1. rhombohedral Ba₆SrLu₂Al₆O₁₈ in R-3m, rhombohedral: ML-r2SCAN meta-GGA heat of formation -3.25 eV/atom